Surrogate-model predictions

ML-estimated r2SCAN+rVV10 gives the LaCu2(0001) [P6/mmm]/TaO2(100) [P42/mnm] interface a work of separation per unit area of 1.47 J/m^2. ML-estimated r2SCAN+rVV10 gives the RbLaO2(0001) [R-3m]/ErAuSn(110) [F-43m] interface a work of separation per unit area of 0.42 J/m^2. ML-estimated r2SCAN+rVV10 gives the B6O(10-11) [R-3m]/TlSbTe2(0001) [R-3m] interface a work of separation per unit area of 1 J/m^2. ML-estimated r2SCAN+rVV10 predicts that the TaB(111) [Cmcm]/AgGaTe2(110) [I-42d] interface (remark: this method failed a lab check: work of separation) has a work of separation per unit area of 1.73 J/m^2. ML-estimated r2SCAN+rVV10 gives the YSi2(11-20) [P6/mmm]/ZrTe5(010) [Cmcm] interface a work of separation per unit area of 0.45 J/m^2. ML-estimated r2SCAN+rVV10 gives the RhTe(10-10) [P63/mmc]/LaCuOSe(100) [P4/nmm] interface (remark: this method failed a lab check: work of separation) a work of separation per unit area of 0.6 J/m^2. ML-estimated r2SCAN+rVV10 predicts that the AlTi4N3(0001) [P63/mmc]/TiGe2(010) [Fddd] interface has a work of separation per unit area of 4.26 J/m^2. ML-estimated r2SCAN+rVV10 gives the HgIn(01-12) [R-3m]/GeTe(11-20) [R3m] interface (remark: this method failed a lab check: work of separation) a work of separation per unit area of 0.73 J/m^2. ML-estimated r2SCAN+rVV10 gives Nb(110)/SnO(001) (remark: this method failed a lab check: a work of adhesion's change between two substrates) an interface separation energy of 1.45 J/m^2. ML-estimated r2SCAN+rVV10 predicts that Im-3m Ra(110) on Pm-3m MgAu(100) has a work of separation per unit area of 1.73 J/m^2. ML-estimated r2SCAN+rVV10 gives the Hf3AlN(001) [Cmcm]/V(100) [Im-3m] interface a work of separation per unit area of 3.79 J/m^2. ML-estimated r2SCAN+rVV10 gives P63/mmc WB2(0001) on C2/c CaGa4O7(20-1) (remark: this method failed a lab check: work of separation) a work of separation per unit area of 1.97 J/m^2.